Surrogate-model predictions for possibly hypothetical materials:

Within ML-r²SCAN+rVV10 with HSE06 band edges, Fm-3m Co2FeSi(111) on P-3m1 BaMg2As2(0001) (remark: this method failed a lab check) is found to have an n-type Schottky barrier height of 0.31 eV.

CsRuIr2O6 (space group Cmcm) was studied in ML-hybrid DFT (HSE06), where its estimated band gap equals 0.85 eV.

Within ML-r²SCAN with HSE06 band edges, H_i in Cu10Po4O13 (space group Cm) (remark: further charges may be stable) is found to have a (+/0) donor level above the valence band of 1.29 eV.

Within ML-HSE06 on a learned potential's paths, O migration by the vacancy mechanism in Y3ScO6 (space group Ia-3) (charge: -2, path: the easiest) is found to have a migration energy ΔE_m of 0.87 eV.